Values estimated by a neural network for materials that may not exist (not simulated directly)

With ML-r²SCAN+rVV10 with HSE06 band edges, we obtain for Pd5B2(100) [C2/c]/6H SiC(0001)B (remark: this method failed a lab check) a Schottky barrier to the conduction band of 1.38 eV.
Calculations on Im-3m Cs(111) on Pnma P2O5(100) with ML-r²SCAN+rVV10 with HSE06 band edges (remark: this method failed a lab check) yield a Schottky barrier to the conduction band of 0.86 eV.
Calculations on Ta2Si(101) [I4/mcm]/LaBO3(100) [Pnma] with ML-r²SCAN+rVV10 with HSE06 band edges (remark: this method failed a lab check) yield a Schottky barrier to the conduction band of 2.29 eV.
With ML-r²SCAN+rVV10 with HSE06 band edges, we obtain for I4/mmm NbPd3(001) on Fd-3m Ag2MoO4(110) (remark: this method failed a lab check) a Schottky barrier to the conduction band of 1.48 eV.
With ML-r²SCAN+rVV10 with HSE06 band edges, we obtain for NbP(001) [I4_1md]/Li3P(10-11) [P6_3/mmc] (remark: this method failed a lab check) a Schottky barrier to the conduction band of -0.15 eV.
Calculations on P4/mmm TiAl(101) on Fm-3m PbSe(100) with ML-r²SCAN+rVV10 with HSE06 band edges (remark: this method failed a lab check) yield a Schottky barrier to the conduction band of -0.20 eV.
With ML-r²SCAN+rVV10 with HSE06 band edges, we obtain for Re(0001) [P6_3/mmc]/Y2Ti2O7(100) [Fd-3m] (remark: this method failed a lab check) a Schottky barrier to the conduction band of 0.80 eV.
Calculations on P63/mmc Re(0001) on I4/mmm BaO2(001) with ML-r²SCAN+rVV10 with HSE06 band edges (remark: this method failed a lab check) yield a Schottky barrier to the conduction band of 3.07 eV.
Calculations on In(110) [I4/mmm]/ScAlN2(110) [Pmc2_1] [wurtzite (10-10)], lattice match 2 with ML-r²SCAN+rVV10 with HSE06 band edges (remark: this method failed a lab check) yield a Schottky barrier to the conduction band of 1.77 eV.
Calculations on Fm-3m CoSi2(110) on C2/c Bi2Ti4O11(100) with ML-r²SCAN+rVV10 with HSE06 band edges (remark: this method failed a lab check) yield a Schottky barrier to the conduction band of 0.72 eV.
With ML-r²SCAN+rVV10 with HSE06 band edges, we obtain for Pt2Si3(0001) [P6_3/mmc]/GaAs(110) [F-43m] (remark: this method failed a lab check) a Schottky barrier to the conduction band of 0.90 eV.
With ML-r²SCAN+rVV10 with HSE06 band edges, we obtain for ThP(100) [Fm-3m]/Li2AgSb(100) [F-43m] (remark: this method failed a lab check) a Schottky barrier to the conduction band of 0.84 eV.
With ML-r²SCAN+rVV10 with HSE06 band edges, we obtain for YB4(001) [P4/mbm]/BAs(111)B [F-43m], lattice match 2 (remark: this method failed a lab check) a Schottky barrier to the conduction band of 1.35 eV.
Calculations on Ti5Al2C3(0001) [R-3m]/ZnTe(110) [F-43m] with ML-r²SCAN+rVV10 with HSE06 band edges (remark: this method failed a lab check) yield a Schottky barrier to the conduction band of 0.58 eV.
Calculations on ScPt(110) [Pm-3m]/Sr3V2O8(0001) [R-3m] with ML-r²SCAN+rVV10 with HSE06 band edges (remark: this method failed a lab check) yield a Schottky barrier to the conduction band of 0.45 eV.
With ML-r²SCAN+rVV10 with HSE06 band edges, we obtain for PrHg(110) [Pm-3m]/B4C(010) [Cm] (remark: this method failed a lab check; 4f levels left out) a Schottky barrier to the conduction band of 2.18 eV.